Estimates, from a fitted model

Columns: ML-estimated electrical resistivity [μΩ cm]; ML-estimated formation enthalpy [eV/atom]
Sn7Pt3: 25.8, -0.48
YNiAsO: 668, -1.96
YAu12: 12.0, -0.18
Tb0.9Dy0.1: 136, -0.08
Ge4Co3: 74, -0.17
orthorhombic Sr0.46Ca0.54RuO3 [Pnma]: 199, -2.07
Li0.97Ga0.03: 13.4, -0.02
Nb2CSe: 58, -0.80
Ce2SeS: 218, -2.21
DySb12Ru4: 337, -0.34
PrAsS: 164, -1.74
LaTiAsO: 1208, -2.32
CaCu1.86P1.6As0.4: 46.2, -0.65
CuIn3As2Au2: 44.2, -0.13
ErNi3C: 82, -0.41
PrPd0.0632Ni0.7268Bi1.98: 91, -0.67
Sb3Al2O: 91, -0.74
O2AuTa: 33.1, -1.90
LaMn2Ge0.8P1.2: 239, -0.87
AgOs2O6: 71, -0.88
ZrNb3W12: 15.3, -0.03
Cu3GeNi2: 14.0, -0.14
CaFe4P12: 312, -0.53
tetragonal HoB0.8Al1.2Pt5 [I4/mmm]: 30.6, -0.92
La12InPt7: 220, -0.96
NaFe2Sb2: 330, -0.16
CeNiSi3: 60, -0.71
PrAl2Pt2: 45.0, -1.11
BaCr2P2: 113, -0.79
HfTaFeSnC4: 115, -0.19
Mn1.13Pd0.75Sb0.25: 109, -0.36
AlGa4Co: 37.4, -0.25